{"formula": "amorphous 93SiO2-7Y2O3 (mol%)", "xc": "ML-r²SCAN", "remark": "a learned potential made the glass", "formation energy [eV/atom]": -3.01}
{"formula": "interface of indium phosphide with In0.5625Ga0.4375As0.3125P0.6875 on a (001) GaAs substrate", "xc": "ML-HSE06 + spin-orbit coupling", "remark": "this method failed a lab check", "hole barrier from the first layer into the second [eV]": -0.08}
{"formula": "orthorhombic GaAgP2S6", "sg": "Fdd2", "xc": "ML-r²SCAN", "mean electron effective mass [m_e]": 0.50}
{"formula": "cubic CaTe(110) surface", "sg": "F-43m", "xc": "ML-r2SCAN+rVV10", "ionization energy [eV]": 5.51}
{"formula": "monoclinic Au4HfLi(100) surface", "sg": "C2/m", "xc": "ML-RPBE", "adsorption energy of H by RPBE [eV]": 0.07}
{"formula": "monoclinic InDy15O16Se8", "sg": "Cm", "xc": "ML-r2SCANh", "formation energy [eV/atom]": -3.36}
{"formula": "In0.75Ga0.25As/In0.125Al0.5Ga0.375As0.25Sb0.75 on InP(001)", "xc": "ML-HSE06 + spin-orbit coupling", "remark": "this method failed a lab check", "hole barrier from the first layer into the second [eV]": -0.43}
{"formula": "tetragonal AlRu5W2B2(310) surface", "sg": "P4/mbm", "xc": "ML-r²SCAN", "surface energy [J/m2]": 3.12}
{"formula": "In4Ta2O11", "sg": "P-1", "case": "(010) surface, from the bulk band edges", "xc": "ML-HSE06", "ionization energy [eV]": 7.88}
{"formula": "monoclinic Al2W3Si4(30-1) surface", "sg": "C2", "xc": "ML-r²SCAN", "adsorption energy of O by r2SCAN [eV]": -1.51}
{"formula": "orthorhombic AlNaSi2N4(111) surface", "sg": "Cmcm", "xc": "ML-r2SCAN+rVV10", "surface energy [J/m2]": 1.96}
{"formula": "rhombohedral NbTiCuCaN6", "sg": "R3", "xc": "ML-HSE06", "static dielectric constant": 36.7}
{"formula": "monoclinic In2Te2S", "sg": "Cc", "xc": "an ML model of an optimally tuned hybrid with spin-orbit coupling", "estimated band gap [eV]": 1.92}
{"formula": "Hf6MnP2", "sg": "P-62m", "case": "(21-30) surface", "xc": "ML-LDA", "work function [eV]": 3.84}
{"formula": "hexagonal Co4MnDy", "sg": "P6_3mc", "xc": "ML-r²SCAN", "remark": "4f levels left out", "estimated band gap [eV]": 0.00}
{"formula": "amorphous Si84Sc16 oxide", "xc": "ML-r²SCAN", "remark": "a learned potential made the glass", "formation energy [eV/atom]": -3.01}
{"formula": "LuAlSn2", "sg": "P4/nmm", "xc": "ML-r²SCAN", "phonon-limited resistivity at 300 K [μΩ cm]": 21.8}
{"formula": "Al(111) on Ti-ended Ti2AlC(0001) (211 MAX structure)", "xc": "ML-r2SCAN+rVV10", "remark": "this method failed a lab check", "work of separation [J/m²]": 3.87}
{"formula": "a-Ge6Te78Se16", "xc": "ML-r2SCAN+rVV10", "remark": "a learned potential made the glass", "Young's modulus [GPa]": 18.2}
{"formula": "trigonal Mg2SrP2", "sg": "P-3m1", "xc": "ML-r2SCAN+rVV10", "remark": "without LO-TO splitting", "highest zone-center phonon frequency [cm-1]": 326}
{"formula": "tetragonal Sn2PbPo2Te(001) surface", "sg": "I4/mmm", "xc": "ML-r2SCAN+rVV10", "surface energy [J/m2]": 0.32}
{"formula": "amorphous 59SiO2-28MgO-13ZrO2 (mol%)", "xc": "ML-r2SCAN+rVV10", "remark": "a learned potential made the glass", "formation energy [eV/atom]": -3.06}
{"formula": "hexagonal CuSc16Ge4C8Se8(0001) surface", "sg": "P6_3/mmc", "xc": "an ML model of the study of adsorption in HSE06+D4 (starting from r2SCAN's structures)", "adsorption energy of O by HSE06+D4 [eV]": 0.07}
{"formula": "interface of Si1−xGex (x = 0.1875) with aluminum arsenide on a (001) AlAs0.875Sb0.125 substrate", "xc": "ML-HSE06 + spin-orbit coupling", "remark": "this method failed a lab check", "hole barrier from the first layer into the second [eV]": 0.61}
{"formula": "orthorhombic HfHgAg2S4(110) surface", "sg": "Pmn2_1", "xc": "ML-r2SCAN+rVV10", "surface energy [J/m2]": 0.33}
{"formula": "cubic YIr2(110) grown on cubic TbHg(110)", "xc": "ML-r2SCAN+rVV10", "remark": "this method failed a lab check", "work of separation [J/m²]": 3.64}
{"formula": "orthorhombic PdAg2Ni3Zn13Zr", "sg": "Ima2", "xc": "ML-r²SCAN", "plasma frequency [eV]": 3.71}
{"formula": "orthorhombic HfBeN2", "sg": "Pna2_1", "case": "Cr replacing Be", "xc": "ML-r2SCAN with HSE06 band edges", "remark": "further charges may be stable", "transition level above valence band (0/-1) [eV]": 3.19}
{"formula": "Ag2BiAsS4O16", "sg": "Cm", "xc": "ML-r²SCAN", "electronic permittivity by r2SCAN": 3.22}
{"formula": "orthorhombic nickel monosilicide (111) grown on trigonal CuScS2(11-20)", "xc": "ML-r2SCAN+rVV10", "remark": "this method failed a lab check", "work of separation [J/m²]": 1.60}
{"formula": "monoclinic Th3Y4Te12", "sg": "Cm", "xc": "ML-r2SCAN and r2SCAN+rVV10", "static dielectric constant": 17.5}
{"formula": "cubic Zr2Tm2O7", "sg": "Fd-3m", "case": "Be replacing Zr", "xc": "ML-HSE06", "remark": "further charges may be stable; 4f levels left out", "transition level above valence band (0/-1) [eV]": 0.95}